Surrogate-model predictions

AlPO4(0001)/K2Te(111) stack by ML-predicted r2SCAN+rVV10 → interfacial work of separation 1.15 J/m²
BiFeO3(11-20)/NaTmS2(10-14) stack by ML-predicted r2SCAN+rVV10 → interfacial work of separation 1.08 J/m²
YB4(001)/Mo3Te4(10-11) stack by ML-predicted r2SCAN+rVV10 → interfacial work of separation 2.05 J/m²
Nb6C5(021)/rhombohedral MoS2(0001) stack by ML-predicted r2SCAN+rVV10 (remark: this method failed a lab check: work of separation) → interfacial work of separation 1.06 J/m²
Ir3Si(101)/Au(100) stack by ML-predicted r2SCAN+rVV10 → interfacial work of separation 3.03 J/m²
TaB2(0001)/LaRu2(110) stack by ML-predicted r2SCAN+rVV10 → interfacial work of separation 4.91 J/m²
LiF(100)/Si(111) stack by ML-predicted r2SCAN+rVV10 → interfacial work of separation 0.47 J/m²
V5Si3(100)/Tc(0001) stack by ML-predicted r2SCAN+rVV10 → interfacial work of separation 5.16 J/m²
CoGe2(110)/CuInSe2(110) stack by ML-predicted r2SCAN+rVV10 (remark: this method failed a lab check: work of separation) → interfacial work of separation 1.35 J/m²
P63/mmc Ho(0001) on Pnma Nb2C(100) by ML-predicted r2SCAN+rVV10 → interfacial work of separation 3.77 J/m²
Nb2Se(100)/LaMg3(111) stack by ML-predicted r2SCAN+rVV10 → interfacial work of separation 1.7 J/m²
P63/mmc MoTe2(0001) on P42/ncm AuI(001) by ML-predicted r2SCAN+rVV10 → interfacial work of separation 0.23 J/m²
Pnma SrNbO3(010) on Pnma PtGe(001) by ML-predicted r2SCAN+rVV10 → interfacial work of separation 1.72 J/m²
Pca21 Bi2MoO6(110) on Fm-3m CaS(100) by ML-predicted r2SCAN+rVV10 → interfacial work of separation 0.74 J/m²
Pm-3m NiAl(110) on I-42d MgGeP2(101) by ML-predicted r2SCAN+rVV10 (remark: this method failed a lab check: work of separation) → interfacial work of separation 1.43 J/m²
Pt(110)/ZnSnF6(01-12) stack by ML-predicted r2SCAN+rVV10 (remark: this method failed a lab check: work of separation) → interfacial work of separation 0.49 J/m²
Fm-3m SrSe(100) on P-3m1 Mg3Sb2(10-11) by ML-predicted r2SCAN+rVV10 → interfacial work of separation 0.69 J/m²
Pnma CaZrO3(010) on Pm-3m PbTiO3(110) by ML-predicted r2SCAN+rVV10 → interfacial work of separation 1.74 J/m²
Cd(10-10)/Ta3S2(010) stack by ML-predicted r2SCAN+rVV10 → interfacial work of separation 0.51 J/m²
FePt(001)/Sb2S3(100) stack by ML-predicted r2SCAN+rVV10 (remark: this method failed a lab check: work of separation) → interfacial work of separation 2.38 J/m²
ZrMo2(110)/Pt3Si(10-1) stack by ML-predicted r2SCAN+rVV10 → interfacial work of separation 5.35 J/m²
NdSb(100)/V3Ge(100) stack by ML-predicted r2SCAN+rVV10 → interfacial work of separation 2.58 J/m²
Cu(111)/ScB12(100) stack by ML-predicted r2SCAN+rVV10 → interfacial work of separation 2.93 J/m²
P42/nmc HfO2(100) on Pna21 ZnGeN2(010) by ML-predicted r2SCAN+rVV10 → interfacial work of separation 1.64 J/m²
YGe(001)/Cs2O(10-14) stack by ML-predicted r2SCAN+rVV10 (remark: this method failed a lab check: work of separation) → interfacial work of separation 1.19 J/m²
Ge2Sb2Te5(0001)/BiI3(01-12) stack by ML-predicted r2SCAN+rVV10 → interfacial work of separation 0.21 J/m²
ZrSiSe(001)/Bi12GeO20(100) stack by ML-predicted r2SCAN+rVV10 (remark: this method failed a lab check: work of separation) → interfacial work of separation 0.43 J/m²
Pm-3m YMg(111) on P42/mnm TaO2(110) by ML-predicted r2SCAN+rVV10 → interfacial work of separation 2.31 J/m²
FeRh(110)/V2AlC(0001) stack by ML-predicted r2SCAN+rVV10 → interfacial work of separation 4.72 J/m²
Ti3Al(0001)/BaTe(100) stack by ML-predicted r2SCAN+rVV10 (remark: this method failed a lab check: work of separation) → interfacial work of separation 1.27 J/m²
Y2BiO2(103)/FeNi3(110) stack by ML-predicted r2SCAN+rVV10 → interfacial work of separation 1.92 J/m²
GeSb2Te4(0001)/SrMg2As2(0001) stack by ML-predicted r2SCAN+rVV10 → interfacial work of separation 0.54 J/m²